Surrogate-model predictions

ML-HSE06 gives Al on Hf's site next to interstitial O in monoclinic HfO2 (P21/c) an E_bind (isolated defects minus complex) for Al_Hf (q = -1) + O_i (q = 0) -> (Al_Hf–O_i) (q = -1) of 0.63 eV.
ML-predicted HSE06 gives a defect pair of a silver-for-aluminum substitution and a vacancy on the oxygen sublattice (AgAl–VO) in θ-Al2O3 (C2/m) an E_bind (isolated defects minus complex) for p-type limit, E_F = E_v of 0.77 eV.
surrogate HSE06 gives Cd on B's site next to O on N's site in h-BN (P63/mmc) an E_bind (isolated defects minus complex) for Cd_B (q = 0) + O_N (q = +1) -> (Cd_B–O_N) (q = +1) of 1.97 eV.
surrogate HSE06 gives As on W's site next to Ca on W's site in 2H-WS2 (P63/mmc) an E_bind (isolated defects minus complex) for n-type limit, E_F = E_c of -0.74 eV.
ML-predicted HSE06 gives a defect pair of a fluorine-for-sulfur substitution and a hafnium-for-zinc substitution (FS–HfZn) in zinc-blende ZnS (F-43m) an E_bind (isolated defects minus complex) for F_S (q = +1) + Hf_Zn (q = +2) -> (F_S–Hf_Zn) (q = +3) of -0.67 eV.
ML-HSE06 predicts that a defect pair of a chlorine-for-oxygen substitution and interstitial fluorine (Cl_O–F_i) in wurtzite ZnO (P63mc) has an E_bind (isolated defects minus complex) for neutral defects of 2.69 eV.
surrogate HSE06 predicts that interstitial Na next to interstitial O in zinc-blende SiGe (F-43m) (an ordered alloy) has an E_bind (isolated defects minus complex) for Na_i (q = +1) + O_i (q = 0) -> (Na_i–O_i) (q = +1) of 0.33 eV.
ML-estimated HSE06 gives a defect pair of a niobium-for-zirconium substitution and antisite oxygen on the zirconium sublattice (NbZr–OZr) in monoclinic ZrO2 an E_bind (isolated defects minus complex) for Nb_Zr (q = +1) + O_Zr (q = +1) -> (Nb_Zr–O_Zr) (q = +2) of 0.18 eV.
ML-HSE06 gives Ba on Si's site next to interstitial Li in diamond cubic Si (Fd-3m) an E_bind (isolated defects minus complex) for neutral defects of 1.29 eV.
ML-predicted HSE06 gives a defect pair of a carbon-for-oxygen substitution and a magnesium-for-cerium substitution (CO–MgCe) in ceria (CeO2) an E_bind (isolated defects minus complex) for C_O (q = -2) + Mg_Ce (q = -2) -> (C_O–Mg_Ce) (q = -4) of -0.38 eV.
ML-estimated HSE06 predicts that the chlorine–vacancy pair (ClC–VC) in C (Fd-3m) has an E_bind (isolated defects minus complex) for neutral defects of 9.95 eV.
surrogate HSE06 predicts that a defect pair of an arsenic-for-copper substitution and interstitial chromium (As_Cu–Cr_i) in cuprite Cu2O has an E_bind (isolated defects minus complex) for neutral defects of 0.25 eV.
ML-predicted HSE06 predicts that a defect pair of a hydrogen-for-carbon substitution and interstitial nitrogen (H_C–N_i) in 4H-SiC has an E_bind (isolated defects minus complex) for H_C (q = 0) + N_i (q = +1) -> (H_C–N_i) (q = +1) of 3.63 eV.
ML-estimated HSE06 gives a defect pair of a carbon-for-zirconium substitution and interstitial hydrogen (C_Zr–H_i) in zircon (ZrSiO4) an E_bind (isolated defects minus complex) for C_Zr (q = -2) + H_i (q = -1) -> (C_Zr–H_i) (q = -3) of 2.24 eV.
ML-estimated HSE06 gives As on Si's site next to interstitial Fe in alpha-quartz SiO2 (P3221) an E_bind (isolated defects minus complex) for As_Si (q = -1) + Fe_i (q = +1) -> (As_Si–Fe_i) (q = 0) of 2.29 eV.
surrogate HSE06 gives C on Sn's site next to interstitial O in rutile SnO2 (P42/mnm) an E_bind (isolated defects minus complex) for C_Sn (q = +1) + O_i (q = +1) -> (C_Sn–O_i) (q = +2) of 1.71 eV.